Surrogate-model predictions

Task: estimate the ML-estimated r2SCAN+rVV10 result for Fd-3m LaNi2(100) on P4/mmm MnPt(001).
Answer: work of separation 3.27 J/m²

Task: estimate the ML-estimated r2SCAN+rVV10 result for orthorhombic BaPd(010) on a scheelite-type CaZnF$_{4}$(112) substrate (remark: this method failed a lab check: work of separation).
Answer: work of separation 0.92 J/m²

Q: What does ML-estimated r2SCAN+rVV10 give for P63/mmc V2AlC(10-10) on R-3m Ca2AsI(10-14) (remark: this method failed a lab check: work of separation)?
A: The work of separation is 0.94 J/m².

Task: estimate the ML-estimated r2SCAN+rVV10 result for Pm-3n Nb3Au(110) on Fm-3m Cu(110).
Answer: work of separation 4.43 J/m²

Task: estimate the ML-estimated r2SCAN+rVV10 result for Pbcn AlTaO4(010) on Cmce P(010).
Answer: work of separation 0.36 J/m²

Q: What does ML-estimated r2SCAN+rVV10 give for Ca(001) on AlF3(11−20) (rhombohedral trifluoride structure) (remark: this method failed a lab check: a work of adhesion's change between two substrates)?
A: The work of separation is 0.7 J/m².

Task: estimate the ML-estimated r2SCAN+rVV10 result for trigonal Ag$_{2}$F(10$\bar{1}$0) on a tetragonal FeF$_{2}$(101) substrate (remark: this method failed a lab check: work of separation).
Answer: work of separation 0.93 J/m²

Task: estimate the ML-estimated r2SCAN+rVV10 result for a film of K(110) on La$_{2}$SiO$_{5}$(100) (remark: this method failed a lab check: a work of adhesion's change between two substrates).
Answer: work of separation 0.56 J/m²

Task: estimate the ML-estimated r2SCAN+rVV10 result for trigonal CaSb$_{2}$O$_{6}$(10$\bar{1}$1) on a cubic TiCoSb(110) substrate.
Answer: work of separation 2.08 J/m²

Q: What does ML-estimated r2SCAN+rVV10 give for tetragonal Hf$_{3}$Ge$_{2}$(110) on a cubic Nb$_{3}$Ge(110) substrate?
A: The work of separation is 4.42 J/m².

Q: What does ML-estimated r2SCAN+rVV10 give for orthorhombic SiSe$_{2}$(110) on a tetragonal Ba$_{2}$ZrO$_{4}$(001) substrate?
A: The work of separation is 0.25 J/m².

Task: estimate the ML-estimated r2SCAN+rVV10 result for D03 LaMg$_{3}$(100) on a monoclinic Ta$_{2}$Te$_{3}$(20$\bar{1}$) substrate.
Answer: work of separation 1.28 J/m²